Machine-learning estimates, not calculations

ML-HSE06 gives F on Si's site next to Sb on Si's site in 4H-SiC (remark: shallow levels aren't counted) an energy of the +1/0 transition above the valence band top of 1.74 eV. ML-estimated HSE06 predicts that the Sn_Hf-H_i pair in monoclinic HfO2 has a binding energy at E_F = the conduction band's bottom of -0.14 eV. estimated HSE06 gives the Be_Hf-Sc_Hf pair in HfZrO4 [Pc] (an ordered alloy) (remark: shallow levels aren't counted) a transition level above valence band (+1/0) of 0.85 eV. surrogate HSE06 gives S substituting for N paired with an Y_Al substitution in wurtzite AlN [P63mc] a neutral complex dissociation energy of 0.17 eV. surrogate HSE06 gives a nearest-neighbor pair of a vacant Ga site and a vacancy on the Ga site in wurtzite GaN a binding energy (positive if they attract) (v_Ga(-2) + v_Ga(-2) → v_Ga–v_Ga(-4)) of -0.75 eV. surrogate HSE06 gives F at a site normally held by Si and H at an interstitial site on neighbouring sites in SiGe, ordered as zinc blende (the real alloy is random) a charge-conserving binding energy for F_Si(+1) + H_i(-1) → F_Si–H_i(0) of 1.87 eV. estimated HSE06 gives Al on Si's site next to As on O's site in quartz (SiO2) [P3221] (remark: shallow levels aren't counted) a thermodynamic +4/+2 level above the valence band of 0.72 eV. ML-estimated HSE06 predicts that B in interstitial configuration in charge state +1 in bixbyite In2O3 has a rate-limiting migration barrier of 1.82 eV. estimated HSE06 gives a complex of substitutional silver on the carbon sublattice and silver on the carbon site in diamond (remark: shallow levels aren't counted) a transition level below conduction band (0/-1) of 3.24 eV. ML-estimated HSE06 predicts that an extra, interstitial nitrogen atom beside substitutional beryllium on the zirconium sublattice in baddeleyite (ZrO2) (remark: shallow levels aren't counted) has a transition level above valence band (+3/+1) of 1.11 eV. estimated HSE06 gives the 1NN complex of W at a site normally held by Be with a single B atom replacing Be in wurtzite BeO [P63mc] an energy lowering upon pairing, B_Be(-1) + W_Be(-2) → B_Be–W_Be(-3) of 1.7 eV. ML-predicted HSE06 predicts that a Se_N substitution paired with a missing silicon atom in orthorhombic Si2N2O has a binding energy of the neutral pair of 7.13 eV.